| crystal | space group | functional | result |
|---|---|---|---|
| orthorhombic Ag6Rh5Zn | Immm | ML-r2SCAN meta-GGA | free-carrier plasma frequency 3.78 eV |
| monoclinic Ag5SbSe5 | C2/m | ML-r2SCAN meta-GGA | free-carrier plasma frequency 3.20 eV |
| hexagonal Ta2VNi6Ga3 | P63/mmc | ML-r2SCAN meta-GGA | free-carrier plasma frequency 2.24 eV |
| monoclinic Bi3Sb15PdRh16 | Cm | ML-r2SCAN meta-GGA | free-carrier plasma frequency 2.79 eV |
| hexagonal Ag2V3O9 | P63/mcm | ML-r2SCAN meta-GGA | free-carrier plasma frequency 1.02 eV |
| Mo2CuAl8 | I4/mcm | ML-r2SCAN meta-GGA | free-carrier plasma frequency 3.07 eV |
| hexagonal ScTaB4 | P6/mmm | ML-r2SCAN, from the Fermi surface | mean free-carrier plasma frequency ωpl 4.72 eV |
| RuCoIr4 | Cmc21 | ML-r2SCAN meta-GGA | free-carrier plasma frequency 3.74 eV |
| monoclinic CoGe | C2/m | ML-r2SCAN meta-GGA | free-carrier plasma frequency 3.67 eV |
| orthorhombic SrRu2Ga2C | Pmmm | ML-r2SCAN meta-GGA | free-carrier plasma frequency 3.63 eV |
| tetragonal Sr2CaPrO | P4/mmm | ML-r2SCAN+rVV10 | free-carrier plasma frequency 2.55 eV |
| tetragonal TlInZr2 | P4mm | ML-r2SCAN meta-GGA | free-carrier plasma frequency 4.11 eV |
| tetragonal Mn3Pd3C | I4mm | ML-r2SCAN meta-GGA | free-carrier plasma frequency 2.65 eV |
| tetragonal Mn2Rh3Zn | P4/mmm | ML-r2SCAN meta-GGA | free-carrier plasma frequency 4.09 eV |
| ErZr3Nb2Fe9Cu5 | I4mm | ML-r2SCAN meta-GGA | free-carrier plasma frequency 2.75 eV |
| PtCu5Bi7 | Imm2 | ML-r2SCAN meta-GGA | free-carrier plasma frequency 4.04 eV |
| Mn2GaCo3RhN4 | P1 | ML-r2SCAN meta-GGA | free-carrier plasma frequency 1.70 eV |
| trigonal SrRh2Ga2B | P-3m1 | ML-r2SCAN meta-GGA | free-carrier plasma frequency 4.24 eV |
| orthorhombic La4Cu3In | Pmm2 | ML-r2SCAN meta-GGA | free-carrier plasma frequency 2.69 eV |
| cubic ZrTi2Nb | F-43m | ML-r2SCAN meta-GGA | free-carrier plasma frequency 4.71 eV |
| tetragonal CaNiGa3 | I4mm | ML-r2SCAN, from the Fermi surface | mean free-carrier plasma frequency ωpl 5.86 eV |
| Ba2MgGa7 | P-4m2 | ML-r2SCAN meta-GGA | free-carrier plasma frequency 3.86 eV |
| tetragonal Cr12IrGe3 | P4/mmm | ML-r2SCAN meta-GGA | free-carrier plasma frequency 2.12 eV |
| orthorhombic Ca4ThGa6Cu8Pd8 | Pmm2 | ML-r2SCAN meta-GGA | free-carrier plasma frequency 4.04 eV |
| orthorhombic Y3Au4Al12 | Pmm2 | ML-r2SCAN meta-GGA | free-carrier plasma frequency 3.44 eV |
| hexagonal Y3Rh2PtGe3 | P-62m | ML-r2SCAN meta-GGA | free-carrier plasma frequency 3.61 eV |
| AgPtCu6 | P4/mmm | ML-r2SCAN meta-GGA | free-carrier plasma frequency 6.60 eV |
| trigonal Y3Pt2Cu | P-3m1 | ML-r2SCAN meta-GGA | free-carrier plasma frequency 4.98 eV |
| NiPd4Al | Cmmm | ML-r2SCAN meta-GGA | free-carrier plasma frequency 4.83 eV |
| YPt3C | P4mm | an ML model of the bands' velocities (r2SCAN, with PBEsol's spin-orbit correction) | unscreened plasma frequency ωp from the r²SCAN functional 4.48 eV |
| orthorhombic Zr5Pt2Pb | Cmcm | ML-r2SCAN meta-GGA | free-carrier plasma frequency 2.58 eV |
| tetragonal Ti3Se2 | I4/mmm | ML-r2SCAN+rVV10, from the Fermi surface | mean free-carrier plasma frequency ωpl 2.85 eV |